Learned estimates of DFT results for possibly hypothetical materials (not calculations).

At the ML-r2SCAN meta-GGA level, the (110) surface of Zr6Zn23Si in Fm-3m shows a work function φ of 4.22 eV.
At the ML-r2SCAN meta-GGA level, MnV in R-3m shows a modulus of rigidity of 79 GPa.
At the ML-r2SCAN+U level, MgCoO₂Br in Cmcm shows an electron effective mass m* of 1.67 mₑ.
According to ML-r2SCAN meta-GGA, crystalline PtTi/amorphous HfO₂ (remark: a learned potential made the glass; this method failed a lab check) has an effective work function of 3.95 eV.
According to ML-r2SCAN meta-GGA, Ti alloyed with Fe (T = 550 K) has a free energy change per solute atom on segregation from the bulk to grain boundaries of -0.39 eV.
According to ML-r2SCAN meta-GGA, glassy Si₀.₄₉B₀.₃₇Al₀.₁₄O₀.₈₁₉N₀.₆₁₈ (remark: a learned potential made the glass) has a zero-frequency dielectric constant of 5.59.
At the ML-r2SCAN meta-GGA level, Ni alloyed with C (T = 550 K) shows a free energy change per solute atom on segregation from the bulk to grain boundaries of -0.82 eV.
At the ML-r2SCAN+rVV10 with HSE06 band edges level, monoclinic Nb₂Se(100) deposited on hexagonal AlN(101̄0) (remark: this method failed a lab check) shows a Φ_Bn of 2.81 eV.
At the ML-r2SCAN meta-GGA level, PtV6Ga2O8 in Fm-3m shows an electron effective mass m* of 0.83 mₑ.
At the ML-HSE06 + SOC level, an InAlAs (In content 62.5%)/AlAsSb (Sb content 50%) heterostructure on a (001) GaAs₀.₅Sb₀.₅ substrate (remark: this method failed a lab check) shows a conduction band discontinuity ΔE_c (positive if higher in AlAs₀.₅Sb₀.₅) of 0.55 eV.
According to ML-r2SCAN with HSE06 band edges, Y on the Ga site (YGa) in YGa₇O₁₂ in P1̄ (at the chemical potential limit most favorable to the defect) (remark: further charges may be stable) has a defect formation enthalpy with the Fermi energy at midgap of 1.00 eV.
According to ML-r2SCAN+rVV10 with HSE06 band edges, monolayer PtS2 on ZrC(100) (remark: this method failed a lab check) has a Φ_Bn of 0.60 eV.
According to ML-r2SCAN with HSE06 band edges, Ni on Mg's site in MgSiO3 in R-3 (in the growth that favours it most) (remark: further charges may be stable) has a defect formation enthalpy with the Fermi energy at midgap of 0.04 eV.
According to ML-r2SCAN with HSE06 band edges, 6H-SiC(0001̄) contacted by Nb₃Ga (remark: this method failed a lab check) has a Φ_Bn of 1.26 eV.
According to ML-r2SCAN, without spin-orbit coupling, over all directions, Mg₂₇Zn₈SnTe₃₆ in P4̄m2 has an electron effective mass m* of 0.34 mₑ.
At the ML-r2SCAN meta-GGA level, glassy Co₇₃Al₁₇Se₁₀ (remark: a learned potential made the glass) shows a density ρ of 7.41 g/cm^3.
According to ML-r2SCAN with HSE06 band edges, substitutional La on the Ba site (LaBa) in BaZn₂O₃ in Immm (at the chemical potential limit most favorable to the defect) (remark: further charges may be stable) has a defect formation enthalpy with the Fermi energy at midgap of -0.02 eV.
According to ML-r2SCAN meta-GGA, MgCdBe₂Se₄ in I4̄2m has a predicted energy band gap of 2.86 eV.
According to ML-HSE06 on a learned potential's paths, migration of the Cl vacancy in Li₆VO₅Cl in F4̄3m (ion charge: 2, path: the easiest) has a migration barrier E_m of 1.56 eV.
According to ML-HSE06 hybrid DFT, AgFeO(SeO3) in Pnma has a predicted energy band gap of 2.73 eV.
At the ML-r2SCAN meta-GGA level, lead metavanadate (PbV₂O₆) in C2/c shows an ε_s of 18.2.
According to ML-r2SCAN meta-GGA, CaSm₂NiO₆ in P2₁/c (temp. 300 K) has an isotope-pure lattice thermal conductivity (LTC) of 4.4 W m⁻¹ K⁻¹.
At the ML-r2SCAN meta-GGA level, the (001) surface of Er2Sr3Sn4 in P21/c shows a work function φ of 3.06 eV.
At the ML-r2SCAN meta-GGA level, the (101) surface of RhIrSi in Pnma shows a work function φ of 4.97 eV.